Estimates, from a fitted model

ML-estimated shear modulus [GPa]
Mn4B is 111
Nd3GaO7 is 55